Machine-learning estimates, not calculations

Fm$\bar{3}$m TbAs(100)/F$\bar{4}$3m AlAs(100) interface by surrogate r2SCAN+rVV10 (remark: this method failed a lab check: work of separation) → ideal work of separation (W$_{sep}$) 1.24 J/m2
I4$_1$md NbAs(001)/Imm2 Cu$_2$GeTe$_3$(010) interface by surrogate r2SCAN+rVV10 → ideal work of separation (W$_{sep}$) 2.52 J/m2
Fm$\bar{3}$m RbH(100)/Fd$\bar{3}$m MgAl$_2$O$_4$(100) interface by surrogate r2SCAN+rVV10 → ideal work of separation (W$_{sep}$) 1.53 J/m2
I222 Ag$_2$BaSnS$_4$(100)/P6$_3$mc CdBr$_2$(0001) interface by surrogate r2SCAN+rVV10 → ideal work of separation (W$_{sep}$) 0.22 J/m2
Fm$\bar{3}$m Cu(111)/Pa$\bar{3}$ PdSb$_2$(111) interface by surrogate r2SCAN+rVV10 → ideal work of separation (W$_{sep}$) 2.25 J/m2
P6/mmm YbSi$_2$(11$\bar{2}$0)/Im$\bar{3}$m V(100) interface by surrogate r2SCAN+rVV10 → ideal work of separation (W$_{sep}$) 3.6 J/m2
Pm$\bar{3}$m ScRh$_3$(100)/I4$_1$/a SrMoO$_4$(001) interface by surrogate r2SCAN+rVV10 (remark: this method failed a lab check: work of separation) → ideal work of separation (W$_{sep}$) 1.54 J/m2
P$\bar{3}$m1 TiTe$_2$(0001)/Fm$\bar{3}$m Rh(110) interface by surrogate r2SCAN+rVV10 → ideal work of separation (W$_{sep}$) 1.86 J/m2
P6$_3$/mmc Er(10$\bar{1}$0)/Fdd2 Y$_3$Ge$_5$(011) interface by surrogate r2SCAN+rVV10 → ideal work of separation (W$_{sep}$) 2.66 J/m2
P63/mmc MnAs(10-10) on Pnnm FeP2(101) by surrogate r2SCAN+rVV10 (remark: this method failed a lab check: work of separation) → ideal work of separation (W$_{sep}$) 1.94 J/m2
I$\bar{4}$2d SiO$_2$(001)/Fdd2 Ag$_2$O$_3$(010) interface by surrogate r2SCAN+rVV10 → ideal work of separation (W$_{sep}$) 1.98 J/m2
Pnma Nb$_2$C(201)/Im$\bar{3}$m W(110) interface by surrogate r2SCAN+rVV10 → ideal work of separation (W$_{sep}$) 4.6 J/m2
P4/mmm TiAl(110) on I4mm Pb2ZrTiO6(100) [perovskite (110)] by surrogate r2SCAN+rVV10 (remark: this method failed a lab check: work of separation) → ideal work of separation (W$_{sep}$) 2.5 J/m2
Cr(110) on SiC(110) (zinc blende structure) by surrogate r2SCAN+rVV10 (remark: this method failed its lab check) → separation work 3.85 J/m2
Pm-3m Sr3SnO(100) on Fddd Ag2SeO4(111) by surrogate r2SCAN+rVV10 (remark: this method failed a lab check: work of separation) → ideal work of separation (W$_{sep}$) 2.86 J/m2
Pm-3m PdCu3(110) on Fm-3m VN(100) by surrogate r2SCAN+rVV10 → ideal work of separation (W$_{sep}$) 2.12 J/m2